# Surrogate-model predictions for possibly hypothetical materials (not first-principles results)

Within ML-r2SCAN, CrPdIr (P4/nmm) is found to have a R(633 nm) of 67.1 %.